Surrogate-model predictions

[estimated r2SCAN+rVV10] orthorhombic Ca2Sn (100)/HfO2 (001) (Pbca) interface: W_sep = 1.28 J m-2
[estimated r2SCAN+rVV10] double perovskite Ca3WO6 (10-1)/tetragonal InGaP2 (100) [zincblende (110)] interface: W_sep = 1.26 J m-2
[estimated r2SCAN+rVV10] tetragonal FePd (101)/rhombohedral La4Ti3O12 (0001) interface (remark: this method failed a lab check: work of separation): W_sep = 1.02 J m-2
[estimated r2SCAN+rVV10] orthorhombic Fe3Al2Si4 (010)/cubic YH2 (111) interface: W_sep = 2.07 J m-2
[estimated r2SCAN+rVV10] tetragonal TiAl (101)/orthorhombic LaGaO3 (100) interface (remark: this method failed a lab check: work of separation): W_sep = 2.4 J m-2
[estimated r2SCAN+rVV10] tetragonal FePt (100)/hexagonal NiSb (10-10) interface: W_sep = 2.56 J m-2
[estimated r2SCAN+rVV10] rutile RuO2 (100)/WC-type ZrTe (10-11) interface: W_sep = 4.32 J m-2
[estimated r2SCAN+rVV10] tetragonal Ti5Si4 (001)/tetragonal Sr2Nb5O9 (001) interface: W_sep = 1.97 J m-2
[estimated r2SCAN+rVV10] Mg (0001)/Al-terminated γ-LiAlO2-type LiAlO2 (101) interface (remark: this method failed a lab check: a work of adhesion's change between two substrates): W_sep = 1.43 J m-2
[estimated r2SCAN+rVV10] β-Mo2N (001)/orthorhombic RuAs2 (101) interface (remark: this method failed a lab check: work of separation): W_sep = 2.96 J m-2
[estimated r2SCAN+rVV10] orthorhombic CoGe2 (201)/orthorhombic Pd3B (001) interface: W_sep = 2.68 J m-2
[estimated r2SCAN+rVV10] fcc Au (111)/hcp Lu (0001) interface: W_sep = 3.97 J m-2
[estimated r2SCAN+rVV10] cubic ScPd3 (111)/fcc Pt (110) interface: W_sep = 3.81 J m-2
[estimated r2SCAN+rVV10] Pbcn W2C(111) on I4/mmm Ca2ZnN2(110) (remark: this method failed a lab check: work of separation): W_sep = 2.77 J m-2
[estimated r2SCAN+rVV10] TiSi2-type RuAl2 (101)/rhombohedral RbTbSe2 (11-20) interface: W_sep = 1.04 J m-2
[estimated r2SCAN+rVV10] Cu (001)/rock salt-type HfC (110) interface (remark: this method has passed no lab check, and failed one on pairs that react): W_sep = 3.58 J m-2
[estimated r2SCAN+rVV10] Pm-3m YPd3(111) on C2/m MnPS3(001) (remark: this method failed a lab check: work of separation): W_sep = 1.37 J m-2
[estimated r2SCAN+rVV10] β-Ba2TiO4 (10-1)/cubic FeSi (110) interface: W_sep = 1.47 J m-2
[estimated r2SCAN+rVV10] cubic ZrMo2 (110)/monoclinic Cu2SnS3 (010) interface (remark: this method failed a lab check: work of separation): W_sep = 3.64 J m-2
[estimated r2SCAN+rVV10] rhombohedral Ga2O3 (0001)/rhombohedral GeSb2Te4 (0001) interface: W_sep = 0.4 J m-2
[estimated r2SCAN+rVV10] Fm-3m Ni(100) on Fm-3m PtIn2(110): W_sep = 3 J m-2
[estimated r2SCAN+rVV10] monoclinic TaSe3 (001)/half-Heusler LiZnN (110) interface (remark: this method failed a lab check: work of separation): W_sep = 0.96 J m-2
[estimated r2SCAN+rVV10] rhombohedral Bi (0001)/cubic Pd13Te3 (111) interface: W_sep = 1.65 J m-2
[estimated r2SCAN+rVV10] B2 HoMg (100)/tetragonal Nb5Se4 (110) interface: W_sep = 2.01 J m-2
[estimated r2SCAN+rVV10] trigonal Ta2C (01-11)/cubic CsPbBr3 (100) interface (remark: this method failed a lab check: work of separation): W_sep = 1.1 J m-2
[estimated r2SCAN+rVV10] cubic LuS (100)/tetragonal Bi2O2Se (101) interface (remark: this method failed a lab check: work of separation): W_sep = 1.62 J m-2
[estimated r2SCAN+rVV10] fluorite-type NiSi2 (111)/β-WP2 (021) interface: W_sep = 1.53 J m-2
[estimated r2SCAN+rVV10] cubic LuMg (100)/rhombohedral HgIn (01-12) interface: W_sep = 2.6 J m-2
[estimated r2SCAN+rVV10] tetragonal Cu2S (101)/tetragonal SnF4 (001) interface: W_sep = 0.37 J m-2
[estimated r2SCAN+rVV10] β′-TaRu (101)/hexagonal NbN (10-12) interface: W_sep = 4.28 J m-2
[estimated r2SCAN+rVV10] cubic LaS (100)/WC-type MoP (10-10) interface: W_sep = 2.35 J m-2
[estimated r2SCAN+rVV10] I4/mcm Mo5Si3(110) on R-3m PdCoO2(0001): W_sep = 5.43 J m-2